Q: What does ML-r2SCAN give for Ca₂Br₂S [C2/c] (T = 300 K)?
A: The isotopically pure lattice thermal conductivity is 1.85 W/mK.

Task: estimate the ML-r2SCAN result for CaSeO4 [P2/c].
Answer: isotopically pure average lattice thermal conductivity at 300 K (r2SCAN, BTE) 3.6 W/mK

Task: estimate the ML-r2SCAN result for HfSnO4 [I-4].
Answer: isotopically pure average lattice thermal conductivity at 300 K (r2SCAN, BTE) 4.3 W/mK

Q: What does ML-r²SCAN+rVV10 give for CaCu₂Si₇Se₁₃ [I4̄2m]?
A: The isotopically pure average lattice thermal conductivity at 300 K (r2SCAN, BTE) is 0.58 W/mK.